Machine-learning estimates, not calculations

surrogate r²SCAN+rVV10 gives the hexagonal NdGa2(0001)/cubic ZrO2(111) interface (remark: this method failed a lab check: work of separation) a work of separation of 1.4 J/m². surrogate r²SCAN+rVV10 gives P-3m1 Sb2Te(0001) on Fm-3m Rb2PbCl6(111) (remark: this method failed a lab check: work of separation) a work of separation of 0.5 J/m². surrogate r²SCAN+rVV10 gives the hexagonal Ti3Al(10-10)/orthorhombic Pd3S(111) interface a work of separation of 4.3 J/m². surrogate r²SCAN+rVV10 predicts that the hexagonal Mg(0001)/cubic InAs(111)A interface (remark: this method failed a lab check: work of separation) has a work of separation of 1.1 J/m².